* ErSi6 in P4/nbm: ML-r²SCAN electrical resistivity at 300 K 26.0 μΩ cm
* Ti6Be2C7 in R-3m: ML-r²SCAN electrical resistivity at 300 K 12.5 μΩ cm